Surrogate-model predictions

- 4H-SiC, K replacing a C atom next to a V_C vacancy: surrogate HSE06 (remark: shallow levels aren't counted) transition level for +1/0 relative to the VBM 1.39 eV